Task: estimate the ML-r2SCAN meta-GGA result for AgCuAl4 (C2/m).
Answer: modulus of rigidity 45 GPa